Estimates, from a fitted model

ML-estimated band gap E_g [electron volts]
Bi1.95Y0.05Se3 0.41
GeSTe 1.58
Ba2CaN2 1.41
Ba2Li0.75H0.25CBr3N2 4.45
ErBiMo2O9 2.83
ZnTi2(AsO5)2 3.23
NaLuMg3Hg3Te8 1.24
KMg0.8Zn0.2F3 9.92
EuCd0.92Ca0.08GeS4 2.49
Na2Mg2MoAs4 0.96
MnPt2S4 (Fd-3m) 0.74
TlNbAg2Se4 1.74
Sr3SiBi2Se8 1.15
Ga6SbP5 1.81
Tl4NiH6 1.77
Sr2YInS5 3.00
CsNa2As 0.70
Ba2AgAlS4 2.94
Zn0.99Co0.01O 3.33
Mg5In2S8 3.42
Mg2AlAgS4 3.52
Cd0.92Zn0.08Te 1.56
CsSn0.47W1.53O6 3.58
BaGaBO4 5.17